Estimated by a model fitted to DFT

rutile tin(IV) oxide, beryllium–beryllium complex (Be_{Sn}–Be_{Sn}) | surrogate HSE (remark: shallow levels aren't counted) | ε(+2/+1) − E_v: 0.12 eV